crystal	method	remark	work of separation [J/m²]
P63/mmc V2GaC(0001) on P-3m1 SrMg2As2(0001), fit 2	ML-r²SCAN+rVV10	this method failed a lab check	1.96
P63/mmc GaS(0001) on Fm-3m PbSe(100)	ML-r²SCAN+rVV10	this method failed a lab check	0.29
RbErO₂ (101̄4) on AlP (110)	ML-r²SCAN+rVV10	this method failed a lab check	0.98
NaBr (100) on monoclinic HfZrO₄ (001) [ferroelectric hafnia (100)]	ML-r²SCAN+rVV10	this method failed a lab check	0.65